ML-r2SCAN meta-GGA gives the (101̄7) surface plane of Pd₄Zn₃Zr (space group No. 166) an E_vac − EF of 4.37 eV.
ML-r²SCAN+rVV10 gives PrCd(110) (Pm3̄m) on ScPt₃(100) (Pm3̄m) (remark: this method failed a lab check) a work of separation of 3.77 J m⁻².
an ML model of a dielectric-dependent hybrid + spin-orbit coupling gives the BaTiₓGe₁₋ₓO₃ (x = 0.75)/NaSbO₃ interface on a (001) GdScO₃ substrate (remark: this method failed a lab check) a VBM of BaTi₀.₇₅Ge₀.₂₅O₃ relative to NaSbO₃ of 0.80 eV.
ML-r²SCAN+rVV10 gives 1L-α-In₂Se₃ (tetrahedral In down) on a Ni(110) electrode a rigid work of separation of 2.93 J m⁻².